# Output of a DFT surrogate for known or invented materials

## interface between Sc5Si3 and 4H-SiC(000-1)
ML-r2SCAN with HSE06 band edges results
remark: this method failed a lab check
electron Schottky barrier: 1.2 eV

## YNi on ZnTe(001)
ML-r2SCAN with HSE06 band edges results
remark: this method failed a lab check
electron Schottky barrier: 0.8 eV

## interface between FeCo2Al and Ge(111)
ML-r2SCAN with HSE06 band edges results
remark: this method failed a lab check
electron Schottky barrier: 0.6 eV

## interface between Ti3Au and GaN(000-1)
ML-r2SCAN with HSE06 band edges results
remark: this method failed a lab check
electron Schottky barrier: 0.6 eV

## Ta2Ni on Ga2AsP(110)
ML-r2SCAN with HSE06 band edges results
remark: this method failed a lab check
electron Schottky barrier: 1.0 eV

## interface between Y2C and 6H-SiC(000-1)
ML-r2SCAN with HSE06 band edges results
remark: this method failed a lab check
electron Schottky barrier: 2.2 eV

## ScGa on ZnTe(001)
ML-r2SCAN with HSE06 band edges results
remark: this method failed a lab check
electron Schottky barrier: 1.0 eV

## interface between ScGa and diamond(100)
ML-r2SCAN with HSE06 band edges results
remark: this method failed a lab check
electron Schottky barrier: 4.0 eV